crystal & symmetry & case & theory & remark & result \\
\hline
Rh(110)/single-layer WSSe (Se side down) contact & - & - & ML-r²SCAN+rVV10 with HSE06 band edges & this method failed a lab check & Schottky barrier Φn 1.1 eV \\
MnSnC₄O₁₂ & No. 205 & - & ML-r²SCAN+rVV10 & - & formation energy -1.6 eV atom⁻¹ \\
Zr₉Ru₄Ni & No. 194 & one ruthenium and one zirconium atom with their lattice sites swapped, charge: 0 & ML-DFT (r2SCAN) & - & energy required to interchange two atoms on nearby lattice sites 1.9 eV \\
Cs2PdCl6 & Fm-3m & - & ML-hybrid DFT (HSE06) & - & electronic dielectric constant 3.3 \\